Output of a DFT surrogate (not first-principles results):

We ran ML-r2SCAN+U and HSE06 on F₂₁Ga₃MnNa₉ in P2₁, No. 4 and found that its ε_s is 7.
When MoO₁₂Y₆ in R3̄, No. 148 is calculated with ML-r2SCANh, the ε_s is 27.
We ran ML-DFT-r2SCAN on GdO₁₄PtRbSe₄ in P1̄, No. 2 and found that its ε_s is 7.
We ran ML-DFT-r2SCAN on Cu₂LaO₂S₂Y in P4mm, No. 99 and found that its ε_s is 21.
We ran ML-DFT-r2SCAN on BaHfO₆Y₂ in R3, No. 146 and found that its ε_s is 17.
When AsRb₃Te₃ in C2/c, No. 15 is calculated with ML-r2SCAN and r2SCAN+rVV10, the ε_s is 8.
We ran ML-DFT-HSE06 on C₇H₈ClNO₆ in P1̄, No. 2 and found that its ε_s is 4.4.
We ran ML-r2SCAN+U and HSE06 on Ba₉Hg₃O₉Se₉Ta₂V in P31c, No. 159 and found that its ε_s is 13.
We ran ML-DFT-r2SCAN on Tl4CdU3O12 in Im-3m and found that its ε_s is 36.
We ran ML-r2SCAN and r2SCAN+rVV10 on C₄H₁₂BKO₁₂Cu in P1, No. 1 and found that its ε_s is 4.7.
We ran ML-r2SCAN+rVV10 on ordered NaSn₀.₅Ge₀.₅I₁.₅Cl₁.₅ in R3, No. 146 and found that its ε_s is 14.
We ran ML-r2SCAN+U and PBEsol+U on NiO₉Ru₂Sr₃ in P6₃/mmc, No. 194 and found that its ε_s is 25.